Machine-learning estimates, not calculations

Q: What does ML-predicted r2SCAN+rVV10 give for Nb2B3(111) (Cmcm) on Nb2C(100) (Pnma)?
A: The work of separation is 4.28 J/m².

Task: estimate the ML-predicted r2SCAN+rVV10 result for P63/mmc Ru2B3(10-12) on Pm-3m LuPd(110).
Answer: work of separation 3.69 J/m²

Q: What does ML-predicted r2SCAN+rVV10 give for MoTe2(001) (P2_1/m) on V6Si5(011) (Ibam)?
A: The work of separation is 0.96 J/m².

Task: estimate the ML-predicted r2SCAN+rVV10 result for PrB6(111) (Pm-3m) on NiCl2(0001) (R-3m) (remark: this method failed a lab check: work of separation).
Answer: work of separation 0.37 J/m²

Q: What does ML-predicted r2SCAN+rVV10 give for BiTi8O7(010) (Cmmm) on Ti2InN(0001) (P6_3/mmc)?
A: The work of separation is 3.37 J/m².

Task: estimate the ML-predicted r2SCAN+rVV10 result for Au(100) (Fm-3m) on ZnAs(001) (Pbca) (remark: this method failed a lab check: work of separation).
Answer: work of separation 1.55 J/m²

Q: What does ML-predicted r2SCAN+rVV10 give for Co2MnGe(100) (Fm-3m) on IrO2(110) (P4_2/mnm)?
A: The work of separation is 3.51 J/m².

Task: estimate the ML-predicted r2SCAN+rVV10 result for Mn2Au(001) (I4/mmm) on NaScO2(10-14) (R-3m) (remark: this method failed a lab check: work of separation).
Answer: work of separation 1.82 J/m²

Q: What does ML-predicted r2SCAN+rVV10 give for Sc5Si3(0001) (P6_3/mcm) on Ag2BaS2(0001) (P-3m1) (remark: this method failed a lab check: work of separation)?
A: The work of separation is 2.71 J/m².

Task: estimate the ML-predicted r2SCAN+rVV10 result for Pd3Sn(111) (Pm-3m) on Ta2Ni(110) (I4/mcm).
Answer: work of separation 4.33 J/m²

Q: What does ML-predicted r2SCAN+rVV10 give for P-421c Pd4Se(001) on R-3m HgIn(10-14)?
A: The work of separation is 3.04 J/m².

Task: estimate the ML-predicted r2SCAN+rVV10 result for Ba3Nb2O8(0001) (R-3m) on SrBiO3(011) (P2_1/c).
Answer: work of separation 1.05 J/m²

Q: What does ML-predicted r2SCAN+rVV10 give for Zr5Te6(10-10) (P-3m1) on ZrB2(0001) (P6/mmm)?
A: The work of separation is 2.53 J/m².

Task: estimate the ML-predicted r2SCAN+rVV10 result for Nb2C(201) (Pnma) on Tb(0001) (P6_3/mmc).
Answer: work of separation 3.68 J/m²

Task: estimate the ML-predicted r2SCAN+rVV10 result for ZnSnP2(110) (I-42d) on Sr2Nb2O7(010) (Cmc2_1).
Answer: work of separation 0.81 J/m²

Task: estimate the ML-predicted r2SCAN+rVV10 result for C2/m MnPS3(001) on 6H SiC(0001)A.
Answer: work of separation 1.27 J/m²